Neural-network predictions for possibly hypothetical materials:

Crystal, Symmetry, Method, Result
FrVMo₂O₈, "P-3m1, #164", ML-r2SCAN+U, valence-band separation Ev1 − Ev2 within the VBM spin channel 0.045 eV
Cs₃Gd(AsO₄)₂, "P2₁, #4", ML-DFT-r2SCAN, volume scaling exponent of the magnetic moment -0.01
R-3m CdCl2(0001) on I23 Bi12SiO20(100), -, ML-r2SCAN+rVV10, minimum atom–atom distance between film and substrate 3.12 Å
PrMg₆GaCu₃Rh₅, "P-43m, #215", ML-DFT-r2SCAN, R(450 nm) 52.0 %
Pd9Cu2Ga, P4/mmm, ML-DFT-r2SCAN, unscreened plasma energy (minimum over polarisation directions) 4.85 eV
C₁₁H₉I₂TeO₆, "P-1, #2", ML-DFT-r2SCAN, r2SCAN Eg w/o SOC 1.60 eV
stronalsite (Na₂SrAl₄Si₄O₁₆), -, ML-DFT-r2SCAN, lattice vibrational free energy at 600 K -4 meV atom⁻¹
ReFe5, Amm2, ML-DFT-r2SCAN, cohesive energy of the solid 5.05 eV atom⁻¹
CuMgSbS₄, "Imma, #74", ML-DFT-r2SCAN, electrical resistivity times electron MFP 421 ×10⁻¹⁶ Ω m²
Ca₃MgGe₂(010) surface, "Ibam, #72", ML-DFT-r2SCAN, estimated energy gap at the surface 0.59 eV
TaOs₄Al₃, "Im-3m, #229", ML-DFT-r2SCAN, electronic DOS g(EF) 0.467 per eV per atom
K₆HgCl₈, "Fm-3m, #225", ML-r2SCAN+rVV10 shifted to the HSE06 gap, ideal solar cell efficiency for a 0.5 μm thick absorber with direct absorption only 0.0 %